{"formula": "PdFe2", "sg": "I4_1/amd", "case": "neutral V_Fe", "xc": "ML-r2SCAN", "change of the net moment by a vacancy [μB]": -2.631}